Rough figures, taken from calculations and perturbed at random

Task: estimate the approximate HSE06 result for one As atom in place of a host Ga atom directly beside substitutional As on the Ga site in zinc-blende GaAs.
Answer: binding energy at E_F = mid-gap 0.19 eV

Task: estimate the approximate HSE06 result for substitutional N on the O sublattice paired with N replacing an O atom in crystalline InGaZnO4, with Ga and Zn ordered in rows.
Answer: binding energy (positive if they attract) (N_O(0) + N_O(+1) → N_O–N_O(+1)) 1.78 eV

Q: What does approximate r2SCAN give for Cr_i [+3] in GeO2 (α-quartz, unpaired electrons: 3)?
A: The migration barrier (along [0 0 1]) is 0.81 eV.

Task: estimate the approximate HSE06 result for Lu on Hf's site next to Nb on Hf's site in monoclinic HfO2.
Answer: +1/0 level, VBM-referenced 0.33 eV

Q: What does approximate HSE06 give for a complex of the F_O substitutional defect and N at a site normally held by O at nearest-neighbour separation in monoclinic ZrO2?
A: The stabilization energy of the pair in F_O(0) + N_O(-1) → F_O–N_O(-1) is 0.5 eV.

Q: What does approximate HSE06 give for Cl(i) carrying total charge +1 in ZnSe (F-43m) (zinc-blende)?
A: The energy barrier for diffusion (excluding formation) (in all three dimensions) is 0.73 eV.

Task: estimate the approximate HSE06 result for a S_N substitution beside Hf substituting for Al in wurtzite AlN.
Answer: thermodynamic charge transition level (+1/0) from the valence band 4.1 eV

Task: estimate the approximate r2SCAN result for migration of interstitial Zr in Si2N2O (Cmc21) (orthorhombic, charge +2, unpaired electrons: 2).
Answer: diffusion barrier (along [0 0 1]) 1.1 eV

Task: estimate the approximate HSE06 result for a V_O vacancy beside a F atom occupying an O site in α-quartz SiO2 (remark: F_O–v_O(+3) may not be converged).
Answer: pair binding energy for a Fermi level at the valence band's top -0.75 eV

Task: estimate the approximate HSE06 result for the Ge_Ga-N_O pair in β-Ga2O3.
Answer: +2/+1 charge-state transition energy above the VBM 1.51 eV

Q: What does approximate HSE06 give for a complex of the F-on-O substitution and one F atom in place of a host O atom at nearest-neighbour separation in HfZrO4 (Pc) (an ordered alloy)?
A: The E_B (neutral) is 0.16 eV.

Q: What does approximate HSE06 give for a Ca_Al substitution beside substitutional C on the O sublattice in alpha-Al2O3 (R-3c) (remark: the host may rearrange around C_O–Ca_Al(+2))?
A: The E(+2/+1) − E_VBM is 1.82 eV.

Q: What does approximate HSE06 give for Cl in place of one S atom beside Cl replacing a S atom in 2H-MoS2 (P63/mmc) (remark: Cl_S–Cl_S(+2) has its parts in two layers)?
A: The energy gain upon Cl_S(+1) + Cl_S(+1) → Cl_S–Cl_S(+2) is -0.46 eV.

Q: What does approximate HSE06 give for a vacancy of Ge next to a vacancy of Si in SiGe, ordered as zinc blende (the real alloy is random) (remark: v_Ge–v_Si can rearrange into a lower defect; v_Ge(-1) can rearrange into a lower defect)?
A: The equilibrium binding energy at mid-gap is 2.16 eV.

Q: What does approximate HSE06 give for aluminum on the tin site next to indium replacing a tin atom in tetragonal rutile SnO2?
A: The -1/-2 thermodynamic level below the CBM is 1.41 eV.

Task: estimate the approximate HSE06 result for N on the O sublattice and Na substituting for Cu on neighbouring sites in cuprite Cu2O.
Answer: 0/-1 level, VBM-referenced 0.76 eV

Task: estimate the approximate HSE06 result for Al substituting for Ga with substitutional Al on the Ga site as its nearest neighbour in α-GaN.
Answer: stabilization energy of the pair in Al_Ga(0) + Al_Ga(0) → Al_Ga–Al_Ga(0) 0.33 eV

Q: What does approximate r2SCAN give for interstitial Cl diffusion in SnO (P4/nmm) (tetragonal, charge +1)?
A: The hopping barrier for long-range diffusion (within the (0 0 1) plane) is 0.34 eV.

Q: What does approximate HSE06 give for Al substituting Si and migrating via a Si vacancy in charge state -2 in SiC (F-43m) (3C, unpaired electrons: 3) (remark: The lowest form has the vacancy as far from the guest as the definition allows, so they may repel, and be kept together only by the definition; If the spin changes on the way, to 1 unpaired electrons, the barrier in r2SCAN could be as low as 3.68 eV; If the spin changes on the way, to 1 unpaired electrons, the barrier in HSE06 could be as low as 3.61 eV)?
A: The migration enthalpy (in all three dimensions) is 4.08 eV.

Q: What does approximate HSE06 give for the Ga_In-Ti_In pair in bixbyite In2O3 (Ia-3)?
A: The binding energy of the neutral pair is -0.54 eV.

Q: What does approximate HSE06 give for a complex of Si substituting for In and an extra, interstitial H atom in zinc-blende InP?
A: The binding energy (Fermi level at the conduction band's bottom) is 0.79 eV.

Task: estimate the approximate HSE06 result for the first-neighbour pair formed by substitutional Al on the Si site and a vacancy left by a missing Si atom in c-Si (remark: at or just beyond a band edge in HSE06).
Answer: -2/-3 level below the conduction band minimum -0.26 eV

Task: estimate the approximate HSE06 result for the F_O-Ge_La complex in hexagonal La2O3.
Answer: binding energy (positive if they attract) (F_O(+1) + Ge_La(+1) → F_O–Ge_La(+2)) 0.19 eV

Q: What does approximate HSE06 give for the nearest-neighbour configuration of a single O vacancy and the P-on-Si substitution in zircon, ZrSiO4?
A: The +3/+1 charge-state transition energy above the VBM is 2.87 eV.